Crystal  Symmetry  Case  Functional  Remark  Result
amorphous SiBON (23.8 at.% Si, 13.4 at.% B, 53.4 at.% O and 9.4 at.% N)  -  -  ML-r²SCAN  a learned potential made the glass  static dielectric constant 4.06
In0.3125Ga0.6875Sb/Si0.1875Ge0.8125 on Ge(110)  -  -  ML-HSE06 + spin-orbit coupling  this method failed a lab check  hole barrier from the first layer into the second 0.84 eV
C3H7ClOSn  P21/c  -  ML-r²SCAN  without LO-TO splitting  highest zone-center phonon 3205 cm-1
FeHfAsN2  No. 139  (101) facet  ML-r2SCAN+rVV10  -  surface energy 1.14 J/m2
Nb2SiTe4  No. 14  hydrogen interstitial (H_i)  ML-HSE  further charges may be stable  transition level above valence band (+1/0) 0.16 eV
Zn15CaS16  No. 156  -  ML-r²SCAN  without LO-TO splitting  highest zone-center phonon 367 cm-1
amorphous Hf35Zr32Ba18Co15 oxide  -  -  ML-r2SCAN+rVV10  a learned potential made the glass  Young's modulus 101 GPa
MoCaTeO6  No. 113  -  ML-HSE  -  electronic permittivity 3.87
ScU7Tl4Se24  Pmm2  -  ML-r2SCAN+rVV10  -  formation energy -1.14 eV/atom
Tl2BaRb2Ge3O9  No. 160  -  ML-HSE  -  static dielectric constant 11.6
amorphous Ti0.9Ca0.1O1.9 on GaN  -  -  ML-r2SCAN with hybrid band edges  a learned potential made the glass; this method failed a lab check  electron barrier 0.72 eV
Cu3SrO4  No. 65  -  ML-HSE  -  electronic permittivity 4.47
tetragonal silver gallium sulfide (110) with an α-Al(111) overlayer  -  -  ML-r2SCAN+rVV10  this method failed a lab check  work of separation 0.90 J/m²
Ni4Zn3Mg24BaO32  No. 139  (100) facet  ML-r2SCAN+U  -  surface energy 0.93 J/m2
C4H4FN3O  No. 14  -  ML-r2SCAN+rVV10  -  formation energy -0.39 eV/atom
ZrZn2Sn3O10  I4/mmm  -  ML-r2SCAN, with HSE06's ε∞  -  static dielectric constant 18.2
SnSr12Ge3Se3S  No. 12  neutral selenium vacancy (V_Se), Se-rich  ML-r2SCAN+rVV10  -  formation energy 5.07 eV
amorphous zinc tin lead oxide (Zn0.36Sn0.32Pb0.32O1.32)  -  -  ML-r2SCAN+rVV10  a learned potential made the glass  Young's modulus 62 GPa
Al3Cr12In2CuS24  P1  -  ML-r²SCAN  -  shear modulus 36.8 GPa
Ni2Mn  No. 129  (001) facet  ML-r²SCAN  -  work function 4.46 eV
Sc6Rh5In  Immm  -  ML-r²SCAN  -  formation energy -0.92 eV/atom
YZn3Bi  Imma  -  ML-r²SCAN  -  formation energy -0.31 eV/atom
AlGaN2(0001) contacted by triiron silicide  -  -  ML-r²SCAN  -  interface energy 2.45 J/m²
amorphous hafnium tungsten tantalum oxide (Hf0.46W0.31Ta0.23O2.425)  -  -  ML-r2SCAN+rVV10  a learned potential made the glass  density 7.36 g/cm³
amorphous AlHfON (27.3 at.% Al, 15.4 at.% Hf, 28.7 at.% O and 28.7 at.% N)  -  -  ML-r2SCAN+rVV10  a learned potential made the glass  formation energy -2.39 eV/atom
MgK3HAs2O8  No. 12  -  ML-r²SCAN  -  hole mass 5.1 m_e
amorphous W-Al (26 at.% Al, balance W)  -  -  ML-r²SCAN  a learned potential made the glass  density 15.01 g/cm³
GaNi6  No. 166  -  ML-GGA-PBEsol  -  resistivity at 300 K 6.2 μΩ cm
Zn2HgMg2Se5  No. 5  -  ML-r2SCAN+rVV10  -  electron effective mass 0.166 m_e
a-Al0.6Zn0.4O1.3 on a SiGe3 substrate  -  -  ML-r2SCAN with hybrid band edges  a learned potential made the glass; this method failed a lab check  electron barrier 1.31 eV
amorphous AlHfON (28.2 at.% Al, 12.1 at.% Hf, 45.9 at.% O and 13.7 at.% N)  -  -  ML-r²SCAN  a learned potential made the glass  static dielectric constant 12.7
LiBaN  P213  at 300 K  ML-r²SCAN  -  isotopically pure lattice thermal conductivity 3.00 W/(m K)